Estimated by a model fitted to DFT

We ran ML-predicted r²SCAN+rVV10 on Pnma NiGe(101) grown on P6/mmm ThNi2(0001) and found that its work of separation is 3.8 J/m².